Properties predicted by machine learning for real and hypothetical materials (not first-principles results)

Zr16C8Te7I in P-6m2 by ML-rev-vdW-DF2 → predicted band gap 0.00 eV
Nb₂Se on an O-terminated diamond (001) substrate by ML-DFT-r2SCAN → interface energy -3.95 J/m²
Ba2GeO4 in Fddd, N on Ge's site, in the growth that favours it most by ML-r2SCAN with HSE06 band edges (remark: further charges may be stable) → formation energy with Fermi level in mid gap 3.96 eV
KTaO₃/SrSnO₃ heterostructure grown on BaTi₀.₅Ge₀.₅O₃(001) by an ML model of a dielectric-dependent hybrid + spin-orbit coupling (remark: this method failed a lab check) → hole barrier from the first layer into the second 0.47 eV
Al₀.₃₁₂₅Ga₀.₆₈₇₅As/AlAs₀.₁₂₅P₀.₈₇₅ heterostructure grown on AlAs₀.₁₂₅P₀.₈₇₅(001) by ML-HSE06 + spin-orbit coupling (remark: this method failed a lab check) → hole barrier from the first layer into the second 1.01 eV
rhombohedral RbSmSe₂ (0001) on top of tetragonal NaMgAs (101) by ML-r2SCAN+rVV10 with HSE06 band edges (remark: 4f levels left out) → valence offset (film less substrate) -0.34 eV
amorphous La33Pd25Hf23Si19 oxide by ML-r2SCAN+rVV10 (remark: a learned potential made the glass) → formation energy -3.04 eV/atom
Cs₂BaSiGe₄Te₄Se₁₀ in P2₁/c, #14 by ML-r2SCAN+rVV10 → energy of formation -0.71 eV/atom
Zr₈Cr₉Pt₄C₅ in P6₃/mmc, #194 by ML-DFT-r2SCAN → energy of formation -0.56 eV/atom
bilayer Fe2Si2O5(OH)4 by ML-r2SCAN+rVV10 (remark: this method failed a lab check) → work of separation 0.478 J/m²
1L-SnS₂ on a NbSe₂ electrode by ML-r2SCAN+rVV10 → unrelaxed work of separation 0.24 J/m²
Ti₂Mo₉N₄ in P4/mbm, #127 by ML-DFT-r2SCAN → phonon-limited resistivity at 300 K 33.8 μΩ cm
Pt (111) in contact with Al₂SiO₅ (101) (andalusite type) by ML-r2SCAN+rVV10 with HSE06 band edges → electron barrier 3.68 eV
HfO₂ with an Al₃La overlayer by ML-DFT-r2SCAN (remark: a learned potential made the glass; this method failed a lab check) → effective work function 3.36 eV
Mn₂Fe₃Si₂Sn₃B₁₀O₃₀ in P-1, #2 by ML-r2SCAN+U and HSE06 → electronic permittivity 3.23
Sc₃Al₄In₂Rh₄ in C2/m, #12 by ML-DFT-r2SCAN → bulk modulus 116 GPa
1L-BiOBr on a Cd (10-10) electrode by ML-r2SCAN+rVV10 → unrelaxed work of separation 0.28 J/m²
amorphous Ni67C28Mg5 by ML-DFT-r2SCAN (remark: a learned potential made the glass; the modulus is about 15% above a fully relaxed glass's) → Young's modulus 132 GPa
AgBa₃Be₃(BO₃)₃F₄ in R3m, #160, T = 300 K by ML-DFT-r2SCAN → isotopically pure lattice thermal conductivity 1.13 W/(m K)
CsTaWN4 in P-3 by ML-r2SCAN+rVV10 → bulk modulus 38.6 GPa
a-La₂O₃–MgO–Al₂O₃ (27.6 mol% La₂O₃, 50.7 mol% MgO, 21.6 mol% Al₂O₃) by ML-r2SCAN+rVV10 (remark: a learned potential made the glass) → density 4.61 g/cm³
Ti₅NiSb₂ in C2, #5 by ML-DFT-r2SCAN → predicted band gap 0.00 eV
Cs₂AgAsP₄ (001) surface in Fddd, #70 by ML-r2SCAN+rVV10 → surface energy 0.21 J/m2
SrCa₂(TeO₃)₃ in P2₁, #4 by ML-DFT-r2SCAN → bulk modulus 33.8 GPa
NdCr₄Ga₈ (110) surface in I4/mmm, #139 by ML-DFT-r2SCAN → work function 4.21 eV
RbGaTeSe in I2₁2₁2₁, #24 by ML-TASK → predicted band gap 2.99 eV
CsBeCrS₃ in Cmcm, #63 by ML-DFT-r2SCAN → mean lattice thermal conductivity with one isotope of each element at 300 K by the Boltzmann equation in r2SCAN 5.8 W/(m K)
SiO₂/HfO₂ (amorphous, oxide dipole layer with V/Ba = 75/25) by ML-DFT-r2SCAN (remark: a learned potential made the glass; this method failed a lab check; the HfO2 is largely crystalline) → threshold shift -0.594 V
Cu2HgSiS4 in Pmn21, Al on Si's site by ML-r2SCAN with HSE06 band edges (remark: further charges may be stable) → transition level above valence band (0/-1) 0.08 eV
monolayer PbI2 on Pt(111) by ML-r2SCAN+rVV10 with HSE06 band edges (remark: this method failed a lab check) → electron barrier 0.59 eV
Rh2IrPt in P4/mmm, (112) surface by an ML model of the study of adsorption in HSE06+D4 (starting from r2SCAN's structures) → adsorption energy of OH by HSE06+D4 0.13 eV
Pr₃Cu₄Pd₄ (101) surface in Immm, #71 by ML-DFT-r2SCAN → surface energy 1.21 J/m2